According to ML-r²SCAN with HSE06 band edges, Ta3Au on GaAs(110) (remark: this method failed a lab check) has an n-type SBH of 0.55 eV. At the ML-r²SCAN with HSE06 band edges level, NiAs on GaSb(001) (remark: this method failed a lab check) shows an n-type SBH of 0.41 eV. According to ML-r²SCAN with HSE06 band edges, ScCo on Si(110) (remark: this method failed a lab check) has an n-type SBH of 0.28 eV. According to ML-r²SCAN with HSE06 band edges, the Lu3Si5/AlN (000-1) contact (remark: this method failed a lab check) has an n-type SBH of 1.79 eV. At the ML-r²SCAN with HSE06 band edges level, the TiNi2Ga/O-terminated diamond (100) contact (remark: this method failed a lab check) shows an n-type SBH of 3.03 eV. At the ML-r²SCAN with HSE06 band edges level, the ScCo/4H-SiC (0001) contact (remark: this method failed a lab check) shows an n-type SBH of 1.26 eV. According to ML-r²SCAN with HSE06 band edges, the V/ZnO (000-1) contact (remark: this method failed a lab check) has an n-type SBH of -0.06 eV. At the ML-r²SCAN with HSE06 band edges level, the LaH2/Ge (100) contact (remark: this method failed a lab check) shows an n-type SBH of 0.27 eV. According to ML-r²SCAN with HSE06 band edges, the RhSb/GaP (100) contact (remark: this method failed a lab check) has an n-type SBH of 1.35 eV. At the ML-r²SCAN with HSE06 band edges level, the ScZn/β-Ga2O3 (-201) contact (remark: this method failed a lab check) shows an n-type SBH of -0.32 eV. According to ML-r²SCAN with HSE06 band edges, the Hf4CuSi4/diamond (100) contact (remark: this method failed a lab check) has an n-type SBH of 3.92 eV. At the ML-r²SCAN with HSE06 band edges level, the TiB2/6H-SiC (0001) contact (remark: this method failed a lab check) shows an n-type SBH of 0.59 eV. At the ML-r²SCAN with HSE06 band edges level, the ZrGe/AlGaN2 (000-1) contact (remark: this method failed a lab check) shows an n-type SBH of 1.54 eV. At the ML-r²SCAN with HSE06 band edges level, the RhAs/Si (111) contact, with interfacial Er (remark: this method failed a lab check; 4f levels left out) shows an n-type SBH of 0.41 eV. At the ML-r²SCAN with HSE06 band edges level, the YIr2/ZnS (110) contact (remark: this method failed a lab check) shows an n-type SBH of 1.13 eV. According to ML-r²SCAN with HSE06 band edges, the TiAl/6H-SiC (000-1) contact (remark: this method failed a lab check) has an n-type SBH of 0.63 eV. According to ML-r²SCAN with HSE06 band edges, Ti2Pd on GaP(001) (remark: this method failed a lab check) has an n-type SBH of 1.03 eV. At the ML-r²SCAN with HSE06 band edges level, the NbZn3/AlN (0001) contact (remark: this method failed a lab check) shows an n-type SBH of 2.60 eV. According to ML-r²SCAN with HSE06 band edges, the Rh2Ge/Si (111) contact, with interfacial Sn (remark: this method failed a lab check) has an n-type SBH of 0.63 eV. According to ML-r²SCAN with HSE06 band edges, the CuS2/ZnO (000-1) contact (remark: this method failed a lab check) has an n-type SBH of 1.21 eV. According to ML-r²SCAN with HSE06 band edges, the Nb3Rh/AlN (000-1) contact (remark: this method failed a lab check) has an n-type SBH of 2.12 eV. According to ML-r²SCAN with HSE06 band edges, the ScPd2Ga/AlGaN2 (0001) contact (remark: this method failed a lab check) has an n-type SBH of 1.84 eV. According to ML-r²SCAN with HSE06 band edges, the CaPb3/CdZnTe2 (110) contact (remark: this method failed a lab check) has an n-type SBH of 0.33 eV. At the ML-r²SCAN with HSE06 band edges level, Ag3In on SiGe(001) (remark: this method failed a lab check) shows an n-type SBH of 0.80 eV.